1. MgCu2-type Mo$_2$Hf(110) surface: an ML model of the study of adsorption in HSE06+D4 (starting from r²SCAN's structures) adsorption energy of O by HSE06+D4 -3.2 eV
2. Ta3VNi2 in P-1: ML-r²SCAN plasma frequency 2.5 eV
3. HfNi$_2$Ga–ZnSe(001) interface: ML-r²SCAN interface energy 0.3 J/m²
4. SnAg$_{10}$La$_2$Te$_9$ in P1, triclinic: ML-r²SCAN+rVV10 hole mass 0.7 m_e
5. amorphous 65.2ZrO$_2$·24.3HfO$_2$·10.5La$_2$O$_3$: ML-r²SCAN with HSE06's shift (remark: a learned potential made the glass; this method failed a lab check) predicted Tauc gap 5.2 eV
6. KSn2I4Br in I4/mcm, temperature: 300: ML-r²SCAN mean lattice thermal conductivity with one isotope of each element at 300 K by the Boltzmann equation in r2SCAN 0.4 W/(m K)
7. TiPbBa$_2$O$_6$(211) surface in Fm$\bar{3}$m, cubic: ML-r²SCAN surface energy 1.0 J/m²
8. a-Si$_{51}$Se$_{49}$: ML-r²SCAN+D3 (remark: a learned potential made the glass) predicted gap without tail states 1.9 eV
9. Pt$_2$AlW$_2$(110) surface in Cmmm, orthorhombic: ML-r²SCAN work function 4.8 eV
10. a-Ge$_{38}$Si$_5$Se$_{57}$: ML-HSE06 (remark: a learned potential made the glass) predicted gap without tail states 2.1 eV
11. Ag$_4$Cu$_8$Zn$_9$Mg$_3$(0001) surface in P$\bar{6}$m2, hexagonal: ML-r²SCAN work function 4.3 eV
12. FeScAs$_2$O$_8$ in I$\bar{4}$m2, tetragonal, calculated at 300 K: ML-r²SCAN+U isotopically pure lattice thermal conductivity 3 W/(m K)
13. Zn$_8$NbTa$_3$ in P3m1, trigonal: ML-r²SCAN bulk modulus 161 GPa
14. CaGd2O4 in Pnma, (302) surface: ML-r²SCAN surface energy 1.0 J/m²
15. ZnTi$_2$N in P6$_3$/mmc, hexagonal: ML-r²SCAN resistivity at 300 K 34 μΩ cm
16. AlFe$_4$Ge(110) surface in F$\bar{4}$3m, cubic: ML-r²SCAN surface energy 1.7 J/m²